# Estimates from a network trained on simulations for known or invented materials

With ML-r2SCAN+rVV10, we obtain for Y3K4InS8 in R-3m (remark: without LO-TO splitting) a highest zone-center phonon frequency of 293 cm-1.